Please note that all values here are machine-learned estimates of the indicated method's results, not actual calculations or measurements. Some random noise has been added.

Result for the antimony-on-Si substitution at the junction of W5Si3 (W5Si3 type) and Si(111) (remark: an idealized interface), surrogate r²SCAN level, segregation energy (dopant energy at the best interface site minus that inside the semiconductor): about -0.4 eV.
Note on the Ti3Sb/Si(001) heterointerface hosting selenium substituting for Si (remark: an idealized interface): interfacial segregation energy (energy at the preferred interface site, taking the semiconductor interior as zero) with surrogate r²SCAN is -2.7 eV.
What does surrogate r²SCAN give for the solute segregation energy (energy with the dopant at its preferred interface site less that with it in the semiconductor) of an interstitial iron atom where LaCu2 meets Si(001) (remark: an idealized interface)? -1.5 eV.
For nickel at an interstitial site at the junction of Pt2Ge (Fe2P type) and Si(111) (remark: an idealized interface), the energy of segregation (dopant at the optimal interface site minus dopant in the semiconductor) expected from surrogate r²SCAN is about -1.4 eV.
The short answer is that the surrogate r²SCAN bulk-to-interface segregation energy for a single platinum interstitial at the interface that Ge(110) forms with TaSi2 (CrSi2 type) (remark: an idealized interface) is -2.6 eV.
Applied to an extra palladium atom between lattice sites in the interfacial region of Mo3Ge/Si(001) (remark: an idealized interface), surrogate r²SCAN gives the interface segregation energy (lowest-energy interface site minus semiconductor bulk site) as -1.7 eV.
System: the Cr_i defect at the interface that Si(111) forms with CaAl2 (remark: an idealized interface); functional: surrogate r²SCAN; minimum segregation energy (interface minus semiconductor interior, at the most favourable site): -1.12 eV.
According to surrogate r²SCAN, the solute segregation energy (energy with the dopant at its preferred interface site less that with it in the semiconductor) for a single niobium interstitial at the Si(111) face beneath a layer of Hf5Si3 (Mn5Si3 type) (remark: an idealized interface) equals -2.71 eV.
Estimated best-site segregation energy (interface minus semiconductor interior) for substitutional bismuth on the Ge site sitting between the Be film and the Ge(110) surface (remark: an idealized interface) (surrogate r²SCAN): about -0.82 eV.
In this work, the segregation energy (best interface site versus semiconductor bulk, negative values favour pile-up) for the carbon-on-Si substitution at the plane of contact between amorphous Y0.9Hf0.1O1.55 and SiGe3(001) (remark: an idealized interface; a learned potential made the glass) at the surrogate r²SCAN level is about -1.3 eV.
The table lists the surrogate r²SCAN segregation energy per atom (most stable interface position minus a position inside the semiconductor) for the W_i defect at the Ge(001) face beneath a layer of ZrSi (remark: an idealized interface) as -4.7 eV.
Within surrogate r²SCAN, the interface segregation energy (lowest-energy interface site minus semiconductor bulk site) for the O_i defect in the interfacial region of TiRh3/Si(001) (remark: an idealized interface) comes to -1.1 eV.
Note that the surrogate r²SCAN segregation energy per atom (most stable interface position minus a position inside the semiconductor) for carbon at an interstitial site in the interfacial region of GdSi (FeB type)/Si(110) (remark: an idealized interface) is about -3.4 eV.
Based on surrogate r²SCAN, the segregation energy (minimum dopant energy over interface sites minus its energy within the semiconductor) for the vanadium interstitial at the interface between NiAl (CsCl type) and Ge(110) (remark: an idealized interface) is estimated at -2.8 eV.
The surrogate r²SCAN value of the segregation energy for a single tantalum interstitial at the junction of BaGe (relaxed from COD 2311050) and Si(111) (remark: an idealized interface) is -0.6 eV.
